Surrogate-model predictions:

[ML-r²SCAN] Sc3Ag2Zn9 (Immm): bandwidth of hyperbolic dispersion = 0.000 eV
[ML-r2SCAN+rVV10] CuTa₂Te₄ (Fd3̄m): DOS(EF) = 0.573 per eV per atom
[ML-r²SCAN] MnAl₃Mo₂Pt (P4₂/mnm): predicted energy gap including spin-orbit interaction = 0.00 eV
[ML-r2SCAN+rVV10] MgV4O6Cl10 (P-1): energy spacing of the two uppermost valence bands = 0.008 eV
[ML-HSE06+SOC] InPSb (Sb content 50%)/AlGaSb (Al content 25%) heterostructure, coherently strained to (001)-oriented GaAs₀.₀₆₂₅Sb₀.₉₃₇₅: predicted band gap Eg of Al₀.₂₅Ga₀.₇₅Sb = 0.92 eV
[ML-r²SCAN] (001)-oriented Ba₂CrO₄ surface (I4/mmm): directionally averaged tensile surface stress = 1.36 N/m
[ML-r²SCAN] Mg₂Ta₄Cu₅Pd₂ (P4/mmm): reflectance at a wavelength of 450 nm = 52.7 %
[ML-r²SCAN] HgAgAuSi₂ (Pm): C13 = 63 GPa